Estimates for ideal, clean interfaces

* orthorhombic ZrPtGe(001)/hexagonal zirconium monotelluride (11-20) junction: ML-estimated r2SCAN+rVV10 W$_{sep}$ 2.65 J m-2
* tungsten monoboride (110) (α-MoB structure)–strontium(111) interface: ML-estimated r2SCAN+rVV10 (remark: this method has passed no lab check, and failed one on pairs that react) W$_{sep}$ 2.1 J m-2
* monoclinic zinc pyrovanadate (110)/monoclinic lutetium tantalate (010) junction: ML-estimated r2SCAN+rVV10 W$_{sep}$ 1.71 J m-2
* cubic potassium iodide (110)/rhombohedral barium hexafluorogermanate (10-10) junction: ML-estimated r2SCAN+rVV10 W$_{sep}$ 0.42 J m-2
* monoclinic tantalum triselenide (001)/monoclinic tantalum ditelluride (20-1) junction: ML-estimated r2SCAN+rVV10 W$_{sep}$ 0.34 J m-2
* cubic aluminum(100)/tetragonal diplatinum silicide (101) junction: ML-estimated r2SCAN+rVV10 W$_{sep}$ 2.93 J m-2
* tetragonal silver gallium selenide (101)/cubic aluminum antimonide (110) junction: ML-estimated r2SCAN+rVV10 W$_{sep}$ 0.74 J m-2
* tetragonal CoPt(001)/cubic YAg(110) junction: ML-estimated r2SCAN+rVV10 W$_{sep}$ 3.76 J m-2
* Fm-3m Cs2TeBr6(111) on C2/c LaNbO4(22-1): ML-estimated r2SCAN+rVV10 W$_{sep}$ 0.42 J m-2
* cubic iridium(100)/trigonal tantalum hemicarbide (0001) junction: ML-estimated r2SCAN+rVV10 W$_{sep}$ 7.46 J m-2
* Pm-3m YZn(111) on Fmmm Rb2P3(001): ML-estimated r2SCAN+rVV10 (remark: this method failed a lab check: work of separation) W$_{sep}$ 0.8 J m-2
* hexagonal titanium monoselenide (10-10)/tetragonal copper indium diselenide (110) junction: ML-estimated r2SCAN+rVV10 (remark: this method failed a lab check: work of separation) W$_{sep}$ 0.75 J m-2